Estimated by a model fitted to DFT

surrogate r2SCAN+rVV10 run on V3Si(110) (Pm-3n)/Pd3S(110) (Cmcm) interface finished: work of separation = 5.06 J/m²
surrogate r2SCAN+rVV10 run on Au(110) (Fm-3m)/TlInSe2(211) (I4/mcm) interface (remark: this method failed a lab check: work of separation) finished: work of separation = 1.03 J/m²
surrogate r2SCAN+rVV10 run on Sc(0001) coating on FeB-structured ZrSi(210) (remark: this method has passed no lab check, and failed one on pairs that react) finished: work of separation = 3.21 J/m²
surrogate r2SCAN+rVV10 run on Ti2O(10-10) (P-3m1)/GaF3(01-12) (R-3c) interface (remark: this method failed a lab check: work of separation) finished: work of separation = 3 J/m²
surrogate r2SCAN+rVV10 run on I41/amd Sn(110) on P3121 AlPO4(0001) (remark: this method failed a lab check: work of separation) finished: work of separation = 0.89 J/m²
surrogate r2SCAN+rVV10 run on Fm-3m Th(100) on P-3m1 Nd2O2S(0001) (remark: this method failed a lab check: work of separation) finished: work of separation = 1.52 J/m²
surrogate r2SCAN+rVV10 run on Fm-3m CoSi2(111) on P-4m2 InGaSb2(100) [zincblende (110)] (remark: this method failed a lab check: work of separation) finished: work of separation = 1.36 J/m²
surrogate r2SCAN+rVV10 run on SrPd5(0001) (P6/mmm)/Ca4P2O(001) (I4/mmm) interface (remark: this method failed a lab check: work of separation) finished: work of separation = 2.37 J/m²